Surrogate-model predictions

We ran estimated HSE06 on the niobium–tungsten complex (Nb_Ge–W_Ge) in α-quartz germanium dioxide in P3_121, trigonal (remark: shallow levels aren't counted) and found that its (3+/2+) level relative to the valence band maximum is 2.25 eV.